Machine-learning estimates, not calculations

Q: What does ML-predicted HSE06 give for Cu on Hf's site next to W on Zr's site in HfZrO4 in Pc (an ordered alloy)?
A: The pair binding energy ((Cu_Hf-W_Zr)′′′′′ from Cu_Hf′′′ + W_Zr′′, energy released on pairing) is -0.37 eV.

Task: estimate the estimated HSE06 result for a substitutional B impurity neighboring the Be interstitial in alpha-Ge.
Answer: pair binding energy (Fermi level at the conduction band minimum, energy released on pairing) 0.42 eV

Task: estimate the ML-predicted HSE06 result for the Co interstitial neighboring the Ni interstitial in cassiterite (SnO₂) (remark: shallow levels aren't counted).
Answer: (0/1+) level relative to the valence band maximum 2.82 eV

Q: What does ML-HSE06 give for Cr diffusing interstitially in cuprite Cu₂O (+3 charge state)?
A: The migration barrier is 0.66 eV.

Q: What does surrogate HSE06 give for B on Si's site next to Sc on Si's site in α-quartz SiO2 in P3221 (remark: shallow levels aren't counted)?
A: The (0/1+) level relative to the valence band maximum is 0.38 eV.

Task: estimate the ML-HSE06 result for Se on Ge's site next to interstitial Na in zinc-blende SiGe in F-43m (an ordered alloy).
Answer: pair binding energy (Fermi level at the valence band maximum, energy released on pairing) -0.64 eV

Q: What does estimated HSE06 give for a Lu atom occupying a Mg lattice site neighboring the Ni interstitial in MgO in No. 225 (remark: shallow levels aren't counted)?
A: The (0/1+) level's depth below the conduction band minimum is 0.35 eV.

Q: What does surrogate HSE06 give for a Cl atom occupying a N lattice site neighboring a Mg atom occupying a Ga lattice site in hexagonal GaN?
A: The pair binding energy (Fermi level at the conduction band minimum, energy released on pairing) is 1.07 eV.

Task: estimate the ML-HSE06 result for an Al atom occupying a Hf lattice site neighboring the N interstitial in baddeleyite-type HfO₂.
Answer: pair binding energy ((Al_Hf-Nᵢ)• from Al_Hf′ + Nᵢ••, energy released on pairing) 1.98 eV

Task: estimate the estimated HSE06 result for a Na atom occupying a Zn lattice site neighboring a Si atom occupying an O lattice site in wurtzite ZnO in No. 186 (remark: shallow levels aren't counted).
Answer: (1+/3+) level relative to the valence band maximum 1.13 eV

Q: What does ML-estimated HSE06 give for Ru diffusing interstitially in tetragonal ZrO₂ (+1 charge state)?
A: The migration barrier is 2.23 eV.

Q: What does surrogate HSE06 give for a Cl atom occupying an As lattice site neighboring a Ga monovacancy in zinc-blende GaAs?
A: The pair binding energy (Fermi level at the conduction band minimum, energy released on pairing) is 2.02 eV.